Approximate values: calculated results with some random noise added.

Property: highest transition state energy for dopant hopping; system: the Be–vacancy pair moving on the B sublattice in zinc-blende boron monoarsenide (F-43m, net charge -4) (remark: The guest and the vacancy have formal charges of one sign, so they may repel, and be kept together only by the definition; In r2SCAN a form with the empty site further from the guest, or the host further rearranged, lies up to 0.3 eV below the lowest compact form; The r2SCAN search in 216 sites also met a path whose top is at only about 3.1 eV); approximate r²SCAN value: 2.1 eV.
The approximate HSE06 number for the highest transition state energy for dopant hopping of the In–vacancy pair moving on the Ge sublattice in rutile germanium(IV) oxide (P4_2/mnm, net charge -5) (remark: The guest and the vacancy have formal charges of one sign, so they may repel, and be kept together only by the definition) is about 2.46 eV.
This section concerns the Co–vacancy pair moving on the Ta sublattice in rock-salt tantalum(IV) carbide (Fm-3m) (remark: The search reached its limit of time before it had tried every likely hop, so a lower path is likelier than usual; The lowest form has the vacancy as far from the guest as the definition allows, so they may repel, and be kept together only by the definition), whose highest transition state energy for dopant hopping in approximate r²SCAN is about 0.6 eV.
At the approximate r²SCAN level, the highest transition state energy for dopant hopping for the Ta–vacancy pair moving on the Ti sublattice in TiN (titanium(III) nitride) is 4.45 eV.
Approximate r²SCAN | the Ru–vacancy pair moving on the Ti sublattice in hcp titanium (P6_3/mmc) | highest transition state energy for dopant hopping | 0.36 eV
Approximate r²SCAN | the W–vacancy pair moving on the Ru sublattice in Ru (elemental ruthenium) | highest transition state energy for dopant hopping | about 2.4 eV
For the Zr–vacancy pair moving on the Sc sublattice in bixbyite scandium sesquioxide (Ia-3, doubly negative), the highest transition state energy for dopant hopping expected from approximate r²SCAN is 2.60 eV.
For a system consisting of the W–vacancy pair moving on the Ta sublattice in rock-salt tantalum(IV) carbide (Fm-3m), the approximate r²SCAN highest transition state energy for dopant hopping is about 4.88 eV.
For Sn migration by the vacancy mechanism in BAs (F-43m, zinc-blende, on B's site, paired with a vacancy of B, charge -2) (remark: The r2SCAN search in 216 sites also met a path whose top is at only about 3.6 eV), we find the approximate HSE06 highest transition state energy for dopant hopping to be 1.6 eV.
What does approximate r²SCAN give for the highest transition state energy for dopant hopping of the Ni–vacancy pair moving on the Ta sublattice in bcc elemental tantalum (Im-3m)? about 1.39 eV.
Approximate r²SCAN predicts the highest transition state energy for dopant hopping for the Sc–vacancy pair moving on the Hf sublattice in polar orthorhombic hafnium(IV) oxide (Pca2_1, net charge -5) (remark: The guest and the vacancy have formal charges of one sign, so they may repel, and be kept together only by the definition; The r2SCAN search in 96 sites also met a path whose top is at only about 2.2 eV) to be 1.16 eV.
According to approximate r²SCAN, the highest transition state energy for dopant hopping for the Pt–vacancy pair moving on the Co sublattice in hcp cobalt metal (P6_3/mmc) equals 1.06 eV.
Density functional theory with approximate r²SCAN puts the highest transition state energy for dopant hopping for the Cu–vacancy pair moving on the Cd sublattice in CdTe (cadmium(II) telluride) (triply negative) (remark: The guest and the vacancy have formal charges of one sign, so they may repel, and be kept together only by the definition) at about 0.53 eV.
Method: approximate r²SCAN; property: highest transition state energy for dopant hopping; structure: the Co–vacancy pair moving on the Ta sublattice in bcc elemental tantalum (Im-3m); value: about 1.44 eV.
Based on approximate r²SCAN, the highest transition state energy for dopant hopping for the Nb–vacancy pair moving on the Cu sublattice in Cu (copper) is estimated at 0.75 eV.
